| Compound | Symmetry | Functional | Bulk modulus B [GPa] |
|---|---|---|---|
| LaTi4Pd2 | P23 | ML-r2SCAN | 106 |